Neural-network predictions for known or invented materials.

When tetragonal In2GeTe [I-42d] (temperature: 300) is calculated with ML-r2SCAN+rVV10, the directionally averaged lattice thermal conductivity κl at 300 K for a monoisotopic composition (Peierls–Boltzmann equation, r2SCAN) is 5.6 W m-1 K-1.
When amorphous SiO2 covered by WSi is calculated with ML-r2SCAN meta-GGA (remark: a learned potential made the glass), the unrelaxed work of adhesion is 0.49 J/m^2.
When the interface between MgPd and InP(001) is calculated with ML-r2SCAN meta-GGA, the specific interface energy γi is 0.53 J/m^2.
When monoclinic Cu13Ge2 [C2/m] is calculated with ML-r2SCAN meta-GGA, the unscreened plasma frequency is 6.36 eV.
When Fe-B-C glass (34 at.% B and 4 at.% C, balance Fe) is calculated with ML-r2SCAN meta-GGA (remark: a learned potential made the glass; the modulus is about 15% above a fully relaxed glass's), the elastic modulus is 222 GPa.
When a (111)-oriented surface of tetragonal Y2GdO4Br [P4/mmm] (from the bulk band edges) is calculated with ML-HSE06 hybrid DFT, the E_vac − E_VBM is 6.38 eV.
When the (110) surface of Cd2GeO4 [I-42m] is calculated with an ML model of the study of adsorption in HSE06+D4 (starting from r2SCAN's structures), the energy of adsorption of NH3 from the D4-corrected HSE06 hybrid functional is -1.31 eV.
We ran ML-r2SCAN meta-GGA on the interface between ZrC and GaN(000-1) and found that its specific interface energy γi is -0.24 J/m^2.